# ML estimates for real and hypothetical materials

ML-r2SCAN run on EuZr₅ (C2/m, No. 12) finished: states at Fermi level = 1.03 per eV per atom
ML-r2SCAN run on La₄Mg₂Zr₈CuIr₁₅ (P4/mmm, No. 123) finished: least unscreened plasma energy over polarisations = 2.25 eV